Surrogate-model predictions for possibly hypothetical materials:

compound, space group, theory, remark, result
tetragonal strontium selenogallate, I422, ML-r2SCAN shifted to the HSE06 gap, -, double refraction at long wavelengths 0.21
orthorhombic La₆Al₂Co₂PtS₁₅, P2₁2₁2₁, ML-r2SCAN, -, specific heat at constant volume at 298 K 0.35 kJ/(kg K)
RbLi2Be2H7, Pnma, ML-r2SCAN, -, κ_min 1.4 W/mK
monoclinic Y₅TaN₆, C2/m, ML-r2SCAN, -, resistivity × MFP along the best axis 16 ×10⁻¹⁶ Ω m²
monoclinic CoNiAg₃Sb₂, C2/m, ML-r2SCAN, -, longitudinal sound velocity 3.8 km s⁻¹
triclinic C₆H₁₂NiN₈O₈, P-1, ML-r2SCAN+rVV10, -, E_coh 4.5 eV/atom
ZnLu2O4, Fd-3m, ML-r2SCAN, -, hole polaron binding energy 263 meV
a-As₆₅P₈Si₂₇, -, ML-r2SCAN+rVV10, a learned potential made the glass, mean coordination number ⟨r⟩ 3
cubic Nb₃Mo₄Cr, I-43d, ML-r2SCAN, -, DFT+SOC formation energy 0.0 eV/atom
monoclinic LiSr₂Mg₂AlN₄, P2₁/c, ML-DD-r2SCANH, -, "smallest vertical gap relative to the band gap E_g, both from DD-r2SCANH 0.02 eV"
hexagonal Nb₄SbS₈, P6₃/mmc, ML-r2SCAN, -, interband imaginary permittivity ε″ at 1 eV 3.8
tetragonal Nb₂Co₅GaW₂, P4/mbm, ML-r2SCAN, -, spin polarization ratio at the Fermi level 62 %